A fitted model's guesses for real and hypothetical materials (not first-principles results):

[ML-r2SCAN+rVV10 with HSE06 band edges] monolayer Bi2Se3 on ZrSiSe (remark: this method failed a lab check): electron barrier = -0.42 eV
[ML-r2SCAN+rVV10 with HSE06 band edges] single-layer MoTe2 on a NbN(100) electrode (remark: this method failed a lab check): electron barrier = 0.32 eV
[ML-r2SCAN+rVV10 with HSE06 band edges] single-layer MoTe2 on a Ni(111) electrode (remark: this method failed a lab check): electron barrier = 0.71 eV
[ML-r2SCAN+rVV10 with HSE06 band edges] single-layer MoSSe (Se side down) on a Ta2Se electrode (remark: this method failed a lab check): electron barrier = 0.41 eV
[ML-r2SCAN+rVV10 with HSE06 band edges] single-layer PdSe2 on a Zr(10-10) electrode (remark: this method failed a lab check): electron barrier = 1.27 eV
[ML-r2SCAN+rVV10 with HSE06 band edges] single-layer BiOI on a W(100) electrode (remark: this method failed a lab check): electron barrier = -0.70 eV
[ML-r2SCAN+rVV10 with HSE06 band edges] single-layer PtS2 on a NiAl(110) electrode (remark: this method failed a lab check): electron barrier = 1.22 eV
[ML-r2SCAN+rVV10 with HSE06 band edges] single-layer Bi2Se3 on an IrTe2 electrode (remark: this method failed a lab check): electron barrier = -0.40 eV